Surrogate-model predictions

surrogate DFT-HSE06 run on diamond-cubic Si, diffusion of the As_Si-V_Si complex, 2+ charge state finished: migration barrier = 1.59 eV
ML-estimated DFT-HSE06 run on 4H-SiC in P63mc, No. 186, Pt_Si–Se_Si pair (remark: shallow levels aren't counted) finished: (+2/+1) CTL above the VBM = 0.58 eV
ML-predicted DFT-HSE06 run on corundum (Al2O3), Hf_Al–C_i pair finished: binding energy (Fermi level at the valence band maximum, positive = bound) = -1.67 eV
estimated DFT-HSE06 run on monoclinic HfO2, interstitial In diffusion, 3+ charge state finished: migration barrier = 2.37 eV